Estimates, from a fitted model

For the model, Al0.63In0.37P gets an ML-estimated band gap E_g of 2.85 eV.
For the model, K9ScSe6 [I4/m] gets an ML-estimated melting point of 994 kelvins.
For the model, Ce0.95Fe0.05P gets an ML-estimated Debye temperature of 300 K.
For the model, MgC2S2(ClF)6 gets an ML-estimated band gap E_g of 4.81 eV.
For the model, Ca2Ni(CoO3)2 gets an ML-estimated Debye temperature of 440 K.
For the model, BaZnSeO gets an ML-estimated band gap E_g of 3.16 eV.
For the model, CuSi gets an ML-estimated electrical resistivity of 14.0 μΩ cm.
For the model, KCs2YI6 gets an ML-estimated band gap E_g of 3.67 eV.